These calculated values have been blurred a little, so none is exact

Task: estimate the approximate HSE06 result for a nearest-neighbor pair of a vacancy on the Hf site and Sn in place of one Hf atom in monoclinic HfO2 (remark: some electrons of Sn_Hf–v_Hf(-6) may be the host's own; Sn_Hf–v_Hf(-6) may not be converged; Sn_Hf–v_Hf can rearrange into a lower defect; the host may rearrange around Sn_Hf–v_Hf(-6); v_Hf(-4) may not be converged).
Answer: complex binding energy for total charge -6 -0.73 eV

Task: estimate the approximate HSE06 result for the nearest-neighbour configuration of one N atom in place of a host O atom and Y at a site normally held by Zr in baddeleyite (ZrO2).
Answer: complex binding energy, N_O(+4) + Y_Zr(-1) → N_O–Y_Zr(+3) 1.09 eV

Q: What does approximate HSE06 give for the F_O-V_Al complex in α-Al2O3 (R-3c) (remark: v_Al can rearrange into a lower defect)?
A: The charge-conserving binding energy for F_O(+1) + v_Al(-1) → F_O–v_Al(0) is 1.74 eV.

Q: What does approximate HSE06 give for the C_B substitutional defect immediately neighbouring O occupying one N site in zinc-blende BN (remark: C_B–O_N(-3) has rearranged away from the named sites; some electrons of C_B–O_N(-3) may be the host's own)?
A: The transition level above valence band (-1/-3) is 5.74 eV.

Task: estimate the approximate HSE06 result for substitutional C on the O sublattice beside an Al_Ga substitution in β-Ga2O3 (C2/m).
Answer: charge-neutral pair binding energy -0.72 eV